A fitted model's guesses for possibly hypothetical materials (not first-principles results):

Crystal  Space group  Method  Drude plasma energy ħΩ_p [eV]
Ag2Pd9Sb  P4/mmm  ML-r2SCAN  3.85